Learned estimates of DFT results for real and hypothetical materials (not calculations)

Formula & Symmetry & Functional & Cohesive energy [eV/atom] \\
\hline
Sb8Te4Se3S & R-3m & ML-DFT-r2SCAN & 2.67 \\
Na3MoN3 & C2/m & ML-DFT-r2SCAN & 3.85 \\
La2NHTe & I-4m2 & ML-DFT-r2SCAN & 4.94 \\
PtW5Nb6 & Immm & ML-DFT-r2SCAN & 7.20 \\
NbRuPt2 & P4/mmm & ML-DFT-r2SCAN & 6.63 \\
RaSr2Te3 & P-3m1 & ML-r2SCAN+rVV10 & 4.21 \\
U4Au9In13 & P-6m2 & ML-DFT-r2SCAN & 3.53 \\
Ca8Te2P3N & Fd-3m & ML-r2SCAN+rVV10 & 4.12 \\
Cu2UO6 & C2 & ML-DFT-r2SCAN & 5.09 \\
Hf3NiAs8Pt5 & C2/m & ML-DFT-r2SCAN & 5.12 \\
SrInAl & P-62m & ML-DFT-r2SCAN & 3.01 \\
BaLaAgS3 & P21/m & ML-r2SCAN+rVV10 & 5.08 \\
AgAu4Al3 & P4/mmm & ML-DFT-r2SCAN & 3.67 \\
Ba2PdSn3 & Fmmm & ML-DFT-r2SCAN & 3.73 \\
AgNi2Al & P63/mmc & ML-DFT-r2SCAN & 4.09 \\
CaCr & P6/mmm & ML-DFT-r2SCAN & 2.74 \\